Machine-learning estimates, not calculations

{"formula": "tetragonal SrTiO3", "sg": "I4/mcm", "case": "P_O-Zn_Sr pair", "xc": "ML-estimated HSE06", "remark": "shallow levels aren't counted", "thermodynamic +5/+3 level above the valence band [eV]": 1.84}
{"formula": "HfO2", "sg": "Pca21", "case": "nearest-neighbor pair of phosphorus substituting for hafnium and a K_Hf substitution", "xc": "ML-predicted HSE06", "remark": "shallow levels aren't counted", "ε(-4/-6) referenced to the valence band edge [eV]": 5.6}
{"formula": "4H-SiC", "sg": "P63mc", "case": "Be on Si's site next to Zn on Si's site", "xc": "ML-predicted HSE06", "remark": "shallow levels aren't counted", "ε(-2/-3) − E_V [eV]": 1.58}
{"formula": "wurtzite BeO", "case": "Br on O's site next to Zr on Be's site", "xc": "ML-HSE06", "remark": "shallow levels aren't counted", "location of ε(-1/-2) above the valence band edge [eV]": 8.85}
{"formula": "cubic diamond (C)", "case": "1NN complex of Pd occupying one C site with N occupying one C site", "xc": "surrogate HSE06", "remark": "shallow levels aren't counted", "thermodynamic 0/-1 level above the valence band [eV]": 3.04}
{"formula": "silicon", "case": "interstitial Ni atom adjacent to S occupying one Si site", "xc": "estimated HSE06", "remark": "shallow levels aren't counted", "+1/0 level, VBM-referenced [eV]": 0.68}
{"formula": "rock-salt MgO", "case": "substitutional Ge on the Mg site directly beside a single S atom replacing O", "xc": "ML-predicted HSE06", "remark": "shallow levels aren't counted", "thermodynamic charge transition level (+2/0) from the valence band [eV]": 4.26}
{"formula": "hexagonal BN", "case": "complex of one F atom in place of a host N atom and the Al_B substitutional defect at nearest-neighbour separation", "xc": "estimated HSE06", "remark": "shallow levels aren't counted", "+2/+1 level, VBM-referenced [eV]": 1.95}
{"formula": "cubic GaSb", "case": "substitutional Cl on the Sb sublattice paired with a Cr atom at an interstitial site", "xc": "ML-predicted HSE06", "remark": "shallow levels aren't counted", "+1/0 thermodynamic level (from VBM) [eV]": 0.38}
{"formula": "θ-Al2O3", "case": "complex of a F_O substitution and interstitial iron", "xc": "ML-HSE06", "remark": "shallow levels aren't counted", "energy of the +2/+1 transition above the valence band top [eV]": 3.49}
{"formula": "zinc-blende GaAs", "sg": "F-43m", "case": "P on the As sublattice adjacent to Li substituting for Ga", "xc": "ML-HSE06", "remark": "shallow levels aren't counted", "(-1/-2) level measured from the valence band maximum [eV]": 0.43}
{"formula": "hexagonal La2O3", "sg": "P-3m1", "case": "single C atom replacing La immediately neighbouring a vacancy on the La sublattice", "xc": "ML-estimated HSE06", "remark": "shallow levels aren't counted", "transition level for -4/-6 relative to the VBM [eV]": 4.46}